ML-DFT-r2SCAN gives K2ZrO3 (Pnma) a S-wave velocity V_S of 2.7 km/s.
ML-DFT-r2SCAN gives SrRh4Sn2 (I4/mcm, no. 140) a S-wave velocity V_S of 2.3 km/s.
ML-r²SCAN+rVV10 gives SrMg2HgSe4 (Pmn21, no. 31) a S-wave velocity V_S of 1.6 km/s.
ML-DFT-r2SCAN gives Ca5S3H (I4/mcm, no. 140) a S-wave velocity V_S of 3.8 km/s.
ML-DFT-r2SCAN gives ZrHf2Ni9 (R-3m, no. 166) a S-wave velocity V_S of 2.9 km/s.
ML-DFT-r2SCAN gives SrSc4Pt5 (P4/mmm, no. 123) a S-wave velocity V_S of 2.0 km/s.
ML-DFT-r2SCAN predicts that H3B7O12 (P-1) has a S-wave velocity V_S of 3.4 km/s.
ML-r²SCAN+rVV10 predicts that C8H24Br3Ti4O4Pd (C2) has a S-wave velocity V_S of 1.8 km/s.
ML-DFT-r2SCAN gives MgIn2GeN4 (Pmn21, no. 31) a S-wave velocity V_S of 3.5 km/s.
ML-DFT-r2SCAN gives Ni2Rh4IrPt2 (C2/m, no. 12) a S-wave velocity V_S of 2.9 km/s.
ML-DFT-r2SCAN gives TbAgIn2 (Cmcm, no. 63) a S-wave velocity V_S of 1.9 km/s.
ML-DFT-r2SCAN predicts that Ba2Ca2Gd8Ga12Sn3 (P-6, no. 174) has a S-wave velocity V_S of 2.4 km/s.
ML-DFT-r2SCAN gives Ba11Sm6Eu3Ta4O33 (P21/c, no. 14) a S-wave velocity V_S of 2.9 km/s.
ML-r²SCAN+rVV10 gives LaPdZnSi2 (I-4m2) a S-wave velocity V_S of 3.1 km/s.
ML-DFT-r2SCAN gives HAlP2O7 (P21/c, no. 14) a S-wave velocity V_S of 4.5 km/s.
ML-DFT-r2SCAN predicts that K3Hf6Ta4B4N11 (P4/mmm, no. 123) has a S-wave velocity V_S of 3.0 km/s.